Task: estimate the ML-r2SCAN meta-GGA result for Y5Zn6Ni13 (F-43m).
Answer: Drude plasma frequency 2.26 eV

Task: estimate the ML-r2SCAN meta-GGA result for Hf4Zr4Ga2AsP (Amm2).
Answer: Drude plasma frequency 2.94 eV

Q: What does ML-r2SCAN meta-GGA give for Ca3InTe4 (Pmmm)?
A: The Drude plasma frequency is 2.29 eV.

Q: What does ML-r2SCAN meta-GGA give for MgZn3Pd4Au (C2/m)?
A: The Drude plasma frequency is 6.54 eV.